Surrogate-model predictions

Crystal	Space group	System	Theory	Remark	Result
α-Al2O3	R-3c	nearest-neighbor pair of an extra, interstitial Ni atom and S substituting for O	surrogate HSE06	-	reaction energy gain for S_O(0) + Ni_i(-1) → S_O–Ni_i(-1) 0.62 eV
baddeleyite-type HfO2	-	F_O-P_Hf complex	ML-predicted HSE06	shallow levels aren't counted	+2/0 thermodynamic level (from VBM) 3.87 eV
4H-SiC	-	C_Si-Pt_Si pair	ML-estimated HSE06	shallow levels aren't counted	thermodynamic charge transition level (-2/-3) from the valence band 3.03 eV
β-Ga2O3	-	single Ga vacancy adjacent to La occupying one Ga site	ML-predicted HSE06	shallow levels aren't counted	-2/-3 charge-state transition energy above the VBM 2.28 eV
B4 ZnO	-	Mg in place of one Zn atom paired with interstitial Ni	ML-predicted HSE06	shallow levels aren't counted	ε(+1/0) referenced to the valence band edge 2.26 eV
rutile TiO2	-	Mn in interstitial configuration, q = +1	estimated r2SCAN	-	migration barrier 0.89 eV
α-quartz SiO2	P3221	C_O-Li_i pair	ML-estimated HSE06	-	E_B (neutral) 4.11 eV
α-quartz GeO2	-	nearest-neighbor pair of sulfur at an oxygen site and germanium in place of one oxygen atom	ML-HSE06	-	binding energy evaluated at mid-gap 1.19 eV
2H-AlN	-	nearest-neighbour configuration of Fe occupying one Al site and substitutional Ge on the Al site	ML-predicted HSE06	-	binding energy (attraction positive) for Fe_Al(0) + Ge_Al(+1) → Fe_Al–Ge_Al(+1) -0.01 eV
wurtzite GaN	-	Ag on Ga's site next to Cd on Ga's site	estimated HSE06	-	binding energy of the pair in charge state -1 0.19 eV
diamond cubic Si	-	complex of nitrogen in place of one silicon atom and a Pd_Si substitution	ML-estimated HSE06	-	binding energy (attraction positive) for N_Si(+1) + Pd_Si(0) → N_Si–Pd_Si(+1) 1.5 eV
GaSb	F-43m	migration of interstitial Au, zinc-blende, charge -1	ML-estimated HSE06	-	migration barrier 0.72 eV